ML-r²SCAN+rVV10 predicts that amorphous 52In2O3-37.4SiO2-10.6Al2O3 (mol%) (remark: a learned potential made the glass) has a ρ of 5.4 g/cc.
ML-r2SCAN gives an amorphous SiO2/HfO2 stack with an oxide layer whose cations are 75% europium and 25% lanthanum (remark: a learned potential made the glass; this method failed a lab check; the HfO2 is largely crystalline) a gate threshold voltage shift of -0.46 V.
ML-r²SCAN+rVV10 gives Ra8Sb4OCl2 (space group I4/mmm) a hole effective mass m_h* of 0.5 m0.
ML-r²SCAN with HSE06 band edges predicts that HfPd3/Si(111) (remark: this method failed a lab check) has a Schottky barrier Φ_n of 0.6 eV.
ML-r²SCAN with HSE06 band edges gives a substitutional potassium impurity at the barium site in BaSi6ON8 (space group Imm2) (growth conditions most conducive to defect formation) (remark: further charges may be stable) a defect formation energy E^f for a mid-gap Fermi level of 0.1 eV.
ML-r²SCAN+rVV10 predicts that amorphous 54.1ZnO-35.4SnO2-10.5Y2O3 (mol%) (remark: a learned potential made the glass) has a ρ of 6.0 g/cc.
ML-B3LYP gives CuAg4Bi3S4O16 (space group Cmcm) an estimated energy band gap of 2.6 eV.
ML-PBEsol gives a (10-11)-oriented surface of NiNb6Al (space group R-3m) a specific surface energy of 2.5 J/m^2.
ML-r2SCAN predicts that Fe77P13Ga10 metallic glass (remark: a learned potential made the glass; the modulus is about 15% above a fully relaxed glass's) has an elastic modulus of 137 GPa.
ML-r²SCAN+rVV10 predicts that As and Ag on each other's sites in YAgAs2 (space group Pnma) (charge: 0) has an E_f (close antisite pair) of 2.0 eV.
ML-B3LYP predicts that Ga3BN4 (space group Cm) has a high-frequency relative permittivity of 5.1.
ML-r2SCAN predicts that a Tl3V/a-SiO2 stack (remark: a learned potential made the glass; this method failed a lab check) has an effective work function (EWF) of 3.8 eV.
ML-r²SCAN+rVV10 gives Ga3BH30C28Cl2 (space group P32) an electron effective mass m* of 2.4 m0.
ML-r²SCAN+rVV10 predicts that Ta2Nb5 (space group I4/mmm) has a bulk modulus B of 187 GPa.
ML-r²SCAN+rVV10 gives a (010)-oriented surface of Er2TeP3Ir6Se4 (space group Pc) a workfunction of 4.7 eV.
an ML model of a dielectric-dependent hybrid + spin-orbit coupling predicts that the Ca0.5Pb0.5Zr0.5Sn0.5O3/SrZrxHf1−xO3 (x = 0.75) interface, (001) orientation, at the in-plane lattice constant of PbHfO3 (remark: this method failed a lab check) has a conduction band offset (SrZr0.75Hf0.25O3 relative to Ca0.5Pb0.5Zr0.5Sn0.5O3) of 0.3 eV.
ML-r²SCAN+rVV10 with HSE06 band edges gives monolayer WSi2N4 on Nb(110) (remark: this method failed a lab check) a Schottky barrier Φ_n of 0.5 eV.
ML-r2SCAN predicts that a crystalline Hf3Ta/a-Al2O3 stack (remark: a learned potential made the glass) has an unrelaxed W_sep of 4.1 J/m^2.
ML-r2SCAN gives Sr14Zn7Ni21AgAs29 (space group P-4m2) a plasma energy ħω_p of 3.1 eV.
ML-HSE06 predicts that a substitutional magnesium impurity at the yttrium site in YN (space group Fm-3m) (remark: further charges may be stable) has a (−1/0) CTL above the VBM of 0.0 eV.
ML-HSE06 predicts that an oxygen self-interstitial in ScGaSiO5 (space group Pnnm) (remark: further charges may be stable) has a (−1/0) CTL above the VBM of 2.6 eV.
ML-r2SCAN predicts that BaCdTl3 (space group I4mm) has a bulk modulus B of 35 GPa.
ML-r2SCAN gives the Co(Tl) alloy at 750 K a segregation free energy at grain boundaries (ΔF_seg) of -0.9 eV.
ML-r2SCAN gives BaInIO6 (space group P312) (300 K) an isotopically pure κ_ph of 4 W/(m K).